All results below come from a machine-learned surrogate that estimates what the named method would give; none is a calculation or measurement. Some random noise has been added.

Method: ML-r²SCAN; property: minimum segregation energy (interface minus semiconductor interior, at the most favourable site); structure: Mo<sub>2</sub>C on Si(110) with nickel at an interstitial site at the interface (remark: an idealized interface); value: -1.4 eV.
Result for interstitial Ag next to interstitial Na in cubic Y2O3 (Ia-3), ML-HSE level, pair binding energy (neutral defects, isolated defects minus complex): 0.46 eV.
The short answer is that the ML-HSE pair binding energy (energy released on pairing) for neutral pair from neutral constituents for the S_O–Hfᵢ center in monoclinic hafnium oxide is 0.8 eV.
Result for zinc at an interstitial site at the Si(111) face beneath a layer of LaNi<sub>3</sub> (relaxed from COD 1539220) (remark: an idealized interface), ML-r²SCAN level, interface segregation energy (referenced to the dopant inside the semiconductor, negative if the best interface site attracts it): about -2.4 eV.
For vanadium at an interstitial site at the interface of IrSi on Si(110) (remark: an idealized interface), the ML-r²SCAN dopant segregation energy (best interface site relative to the semiconductor interior, negative if the interface is preferred) is -1.40 eV.
When a Na atom occupying a W lattice site paired with a Si atom occupying a Se lattice site in 2H-tungsten(IV) selenide is treated with ML-HSE, the binding energy of the complex (neutral pair from neutral constituents, positive = bound) is 0.7 eV.
ML-HSE binding energy (positive if they attract) (between neutral defects) for the In(Si)-Cu(i) associate in Si: 1.4 eV.
For a nitrogen–sulfur defect pair (N_Ge–S_Ge) in diamond-cubic germanium, ML-HSE gives the binding energy Eb for neutral defects (isolated defects minus complex) as 1.9 eV.
With ML-HSE, the E_b (neutral pair from neutral constituents, positive if bound) for a nearest-neighbor Ni_{i}–Zr_{i} pair in ferroelectric orthorhombic hafnium oxide is 0.69 eV.
Using ML-HSE, we find that the binding energy of the complex (energy released on pairing) for neutral pair from neutral constituents for a W interstitial defect adjacent to Zn on a lattice site in Si is about 2.2 eV.
The value we adopt for the ML-HSE binding energy (positive if they attract) (between neutral defects) of Li replacing La paired with Pd replacing La in A-La2O3 is -0.03 eV.
The ML-r²SCAN value of the interfacial dopant segregation energy for one arsenic atom in place of a host Si atom at the Be<sub>5</sub>Au/Si(001) interface (remark: an idealized interface) is -0.8 eV.
The relaxed separation work for an interface holding an amount of hydrogen equivalent to 0.91 ML between Au(111) and rhenium trioxide-type ReO<sub>3</sub>(110) (remark: not checked against measurements), according to ML-r²SCAN, is about 0.0 J/m².
The ML-HSE number for the binding energy (drop in energy from two distant neutral defects to one neutral pair) of the first-neighbour pair formed by nitrogen on the Se sublattice and an extra zirconium atom on the monolayer in ML MoSe<sub>2</sub> is 2.61 eV.
For the interface between Cu(001) and valentinite-type Sb<sub>2</sub>O<sub>3</sub>(100) containing 9.0e14 phosphorus atoms per square centimetre (remark: not checked against measurements), ML-r²SCAN gives the film-substrate work of separation (including relaxation, with the impurity remaining on the surface where it is more stable) as 0.0 J/m².
[ML-HSE] The E_b (positive = bound) for neutral defects for a defect pair of a missing O atom and an As substitutional on O in cubic scandium sesquioxide is 4.2 eV.
For a system consisting of the Ta(110)/C-terminated antiperovskite-type Ti<sub>3</sub>AlC(111) interface after the addition of 13.9 chlorine atoms per square nanometre (remark: this method has passed no lab check, and failed one on pairs that react), the ML-r2SCAN+rVV10 work of separation after relaxation is 2.6 J/m².
